Machine-learning estimates, not calculations

1. TmIn$_3$(110)/HgPo(110) interface: surrogate r2SCAN+rVV10 interface separation energy 1.8 J/m2
2. Fm-3m ThSe(100) on I4/mmm SnF4(001): surrogate r2SCAN+rVV10 (remark: this method failed a lab check: work of separation) interface separation energy 4.4 J/m2
3. Ag(111)/Fe$_2$B(101) interface: surrogate r2SCAN+rVV10 interface separation energy 2.4 J/m2
4. CuS(0001)/MgH$_2$(110) interface: surrogate r2SCAN+rVV10 (remark: this method failed a lab check: work of separation) interface separation energy 0.9 J/m2
5. MoP(0001)/hexagonal CdS(0001)B interface: surrogate r2SCAN+rVV10 (remark: this method failed a lab check: work of separation) interface separation energy 3.1 J/m2
6. Nb$_3$B$_2$(111)/Fe$_3$Si(111) interface: surrogate r2SCAN+rVV10 interface separation energy 4.7 J/m2
7. MoC(11$\bar{2}$0)/Pt$_3$Si(11$\bar{1}$) interface: surrogate r2SCAN+rVV10 interface separation energy 4.3 J/m2
8. NdGa$_2$(10$\bar{1}$1)/Tb$_2$O$_2$Te(101) interface: surrogate r2SCAN+rVV10 (remark: this method failed a lab check: work of separation) interface separation energy 1.4 J/m2
9. TbTe(100)/ZnF$_2$(100) interface: surrogate r2SCAN+rVV10 (remark: this method failed a lab check: work of separation) interface separation energy 1.2 J/m2
10. Ru(10$\bar{1}$0)/TbTe(100) interface: surrogate r2SCAN+rVV10 interface separation energy 2.8 J/m2
11. cubic GeTe(100)/MgS(100) interface: surrogate r2SCAN+rVV10 interface separation energy 0.3 J/m2
12. NiB(111)/RbLuSe$_2$(10$\bar{1}$4) interface: surrogate r2SCAN+rVV10 (remark: this method failed a lab check: work of separation) interface separation energy 0.7 J/m2
13. TaNi$_3$(010)/K$_2$Te(110) interface: surrogate r2SCAN+rVV10 (remark: this method failed a lab check: work of separation) interface separation energy 1.2 J/m2
14. Mo$_3$Ga(110)/Zn(0001) interface: surrogate r2SCAN+rVV10 interface separation energy 3.9 J/m2
15. La(111) on HfSiO4(101) (zircon structure): surrogate r2SCAN+rVV10 (remark: this method failed a lab check: a work of adhesion's change between two substrates) work of interfacial separation per unit area 1.9 J/m2
16. Ti$_5$Si$_4$(100)/ScAl$_3$C$_3$(0001) interface: surrogate r2SCAN+rVV10 (remark: this method failed a lab check: work of separation) interface separation energy 3.1 J/m2
17. Ta$_3$Al$_2$C(100)/IrF$_3$(10$\bar{1}$1) interface: surrogate r2SCAN+rVV10 (remark: this method failed a lab check: work of separation) interface separation energy 4.2 J/m2
18. ZnRh$_2$O$_4$(110)/PtAs$_2$(110) interface: surrogate r2SCAN+rVV10 interface separation energy 2.5 J/m2
19. CoAl(110) coating on C-ended ζ-Fe2N-type W$_2$C(110): surrogate r2SCAN+rVV10 (remark: this method has passed no lab check, and failed one on pairs that react) work of interfacial separation per unit area 3.2 J/m2
20. HoMg(100)/Nb$_3$Sn(100) interface: surrogate r2SCAN+rVV10 interface separation energy 3 J/m2
21. InGaAs$_2$(100) [zincblende (110)]/BaSrTi$_2$O$_6$(110) [perovskite (100)] interface: surrogate r2SCAN+rVV10 interface separation energy 0.7 J/m2
22. P63/mmc Dy(0001) on Cmcm NiB(111): surrogate r2SCAN+rVV10 interface separation energy 3.7 J/m2
23. La$_2$O$_2$Te(103)/CuInSe$_2$(110) interface: surrogate r2SCAN+rVV10 interface separation energy 0.6 J/m2
24. MgAg(110)/CoSi$_2$(110) interface: surrogate r2SCAN+rVV10 interface separation energy 2.3 J/m2